Machine-learning estimates, not calculations

Calculations on Be on Zr's site next to W on Zr's site in monoclinic ZrO2 [P21/c] with ML-hybrid DFT (HSE06) yield a binding energy Eb (EF at the CBM, positive if bound) of -0.14 eV.
With surrogate hybrid DFT (HSE06), we obtain for a complex of an interstitial hydrogen atom and a substitutional oxygen dopant in c-Si a binding energy Eb (EF at the VBM, positive if bound) of 1.28 eV.
With estimated hybrid DFT (HSE06), we obtain for a complex of an interstitial lithium atom and a substitutional titanium impurity at the magnesium site in rock-salt MgO (remark: shallow levels aren't counted) a (3+/2+) defect level below the bottom of the conduction band of 3.9 eV.
With ML-hybrid DFT (HSE06), we obtain for a complex of a substitutional phosphorus impurity at the nitrogen site and a substitutional gallium impurity at the boron site in h-BN (remark: shallow levels aren't counted) a (2+/+) defect level above the top of the valence band of 0.88 eV.
Calculations on a complex of a substitutional zirconium impurity at the hafnium site and a substitutional fluorine impurity at the oxygen site in hafnon (HfSiO₄) with estimated hybrid DFT (HSE06) (remark: shallow levels aren't counted) yield a (+/-) defect level below the bottom of the conduction band of 1.86 eV.
Calculations on a complex of an interstitial sodium atom and an interstitial chromium atom in ordered Hf₀.₅Zr₀.₅O₂ [Pc, #7] (modeled as an ordered alloy) with ML-estimated hybrid DFT (HSE06) yield a binding energy Eb (neutral pair from neutral constituents, positive if bound) of 0.91 eV.
With ML-estimated hybrid DFT (HSE06), we obtain for a complex of a substitutional titanium impurity at the aluminum site and a substitutional selenium impurity at the nitrogen site in wurtzite AlN a binding energy Eb ((Se_N-Ti_Al)× from Se_N• + Ti_Al′, positive if bound) of 1.4 eV.
With ML-estimated hybrid DFT (HSE06), we obtain for a complex of a substitutional nickel impurity at the hafnium site and a substitutional molybdenum impurity at the hafnium site in ferroelectric orthorhombic HfO₂ a binding energy Eb ((Mo_Hf-Ni_Hf)• from Mo_Hf•• + Ni_Hf′, positive if bound) of 0.61 eV.
With surrogate hybrid DFT (HSE06), we obtain for a complex of a substitutional scandium impurity at the gallium site and a substitutional beryllium impurity at the gallium site in zinc-blende GaSb [F-43m, #216] a binding energy Eb ((Be_Ga-Sc_Ga)′ from Be_Ga′ + Sc_Ga×, positive if bound) of 0.04 eV.
Calculations on Al on La's site next to W on La's site in hexagonal La2O3 [P-3m1] with ML-estimated hybrid DFT (HSE06) (remark: shallow levels aren't counted) yield a (-/2-) defect level above the top of the valence band of 4.67 eV.
Calculations on a complex of a silicon-on-nitrogen antisite defect and a substitutional gallium impurity at the nitrogen site in β-Si₃N₄ with ML-hybrid DFT (HSE06) yield a binding energy Eb ((Ga_N-Si_N)× from Ga_N× + Si_N×, positive if bound) of 2.09 eV.
Calculations on a complex of a substitutional chlorine dopant and a substitutional aluminum dopant in C [Fd-3m, #227] with ML-hybrid DFT (HSE06) yield a binding energy Eb ((Al_C-Cl_C)•• from Al_C′ + Cl_C•••, positive if bound) of 4.16 eV.
With ML-estimated hybrid DFT (HSE06), we obtain for a complex of a gallium monovacancy and a substitutional lanthanum impurity at the gallium site in zinc-blende GaAs [F-43m, #216] (remark: shallow levels aren't counted) a (0/-) defect level above the top of the valence band of 0.26 eV.
Calculations on a complex of a substitutional tungsten impurity at the gallium site and a substitutional lithium impurity at the gallium site in α-GaN with ML-predicted hybrid DFT (HSE06) (remark: shallow levels aren't counted) yield a (+/0) defect level above the top of the valence band of 2.15 eV.
With ML-estimated hybrid DFT (HSE06), we obtain for a complex of a substitutional tellurium impurity at the oxygen site and a substitutional silicon impurity at the yttrium site in cubic Y₂O₃ a binding energy Eb (EF at the CBM, positive if bound) of 1.52 eV.
With ML-hybrid DFT (HSE06), we obtain for a complex of an interstitial beryllium atom and a substitutional titanium impurity at the cerium site in ceria (CeO₂) a binding energy Eb ((Ti_Ce-Beᵢ)•• from Ti_Ce× + Beᵢ••, positive if bound) of 0.84 eV.
With estimated DFT (r2SCAN), we obtain for diffusion of aluminum-site lithium via aluminum vacancies in θ-Al₂O₃ [C2/m, #12] (q=-5) a migration barrier of 2.21 eV.
With ML-estimated DFT (r2SCAN), we obtain for diffusion of nitrogen-site bismuth via nitrogen vacancies in rock-salt TiN [Fm-3m, #225] a migration barrier of 3.88 eV.
With ML-predicted hybrid DFT (HSE06), we obtain for a complex of a gallium interstitial and a substitutional scandium impurity at the gallium site in β-Ga₂O₃ (remark: shallow levels aren't counted) a (3+/+) defect level above the top of the valence band of 3.64 eV.
With ML-estimated hybrid DFT (HSE06), we obtain for a complex of an interstitial nickel atom and a substitutional carbon impurity at the phosphorus site in zinc-blende InP a binding energy Eb (EF at the CBM, positive if bound) of 0.33 eV.
Calculations on Ge on Zn's site next to Hf on Zn's site in wurtzite ZnO [P63mc] with ML-predicted hybrid DFT (HSE06) yield a binding energy Eb (neutral pair from neutral constituents, positive if bound) of 0.42 eV.
Calculations on a complex of an interstitial copper atom and a substitutional germanium impurity at the silicon site in α-quartz SiO₂ with surrogate hybrid DFT (HSE06) yield a binding energy Eb (neutral pair from neutral constituents, positive if bound) of 1.27 eV.
With surrogate hybrid DFT (HSE06), we obtain for Cl on C's site next to Te on Si's site in 4H-SiC [P63mc] a binding energy Eb (neutral pair from neutral constituents, positive if bound) of 1.66 eV.
With ML-hybrid DFT (HSE06), we obtain for diffusion of interstitial sulfur in rutile SnO₂ [P4₂/mnm, #136] (q=-2) a migration barrier of 0.48 eV.
With ML-estimated hybrid DFT (HSE06), we obtain for C on S's site next to Si on S's site in zinc-blende ZnS [F-43m] a binding energy Eb ((C_S-Si_S)′′ from C_S′ + Si_S′, positive if bound) of 0.76 eV.
Calculations on a complex of an interstitial copper atom and a substitutional iodine impurity at the oxygen site in α-quartz GeO₂ [P3₁21, #152] with ML-predicted hybrid DFT (HSE06) (remark: shallow levels aren't counted) yield a (2+/0) defect level above the top of the valence band of 3.6 eV.
Calculations on a complex of an interstitial lithium atom and a substitutional nitrogen dopant in diamond-cubic Ge with estimated hybrid DFT (HSE06) yield a binding energy Eb ((N_Ge-Liᵢ)× from N_Ge′ + Liᵢ•, positive if bound) of 0.98 eV.
With ML-predicted hybrid DFT (HSE06), we obtain for a vacancy of W next to interstitial F in 2H-WS2 [P63/mmc] a binding energy Eb ((V_W-Fᵢ)′ from V_W× + Fᵢ′, positive if bound) of 0.89 eV.
Calculations on a complex of an interstitial manganese atom and a substitutional silver impurity at the titanium site in anatase TiO₂ [I4₁/amd, #141] with estimated hybrid DFT (HSE06) yield a binding energy Eb (Fermi level at the host's own trapped hole's level, positive if bound) of -0.38 eV.
With ML-predicted hybrid DFT (HSE06), we obtain for a complex of a substitutional molybdenum impurity at the calcium site and a substitutional carbon impurity at the fluorine site in alpha-CaF₂ a binding energy Eb (neutral pair from neutral constituents, positive if bound) of 4.27 eV.
Calculations on a complex of an interstitial cobalt atom and a zinc monovacancy in InGaZnO₄ [P2/m, #10] (modeled as an ordered alloy) with surrogate hybrid DFT (HSE06) (remark: shallow levels aren't counted) yield a (+/0) defect level above the top of the valence band of 1.29 eV.
Calculations on a complex of a substitutional zinc impurity at the indium site and a substitutional potassium impurity at the indium site in bixbyite In₂O₃ with ML-estimated hybrid DFT (HSE06) yield a binding energy Eb (neutral pair from neutral constituents, positive if bound) of 1.36 eV.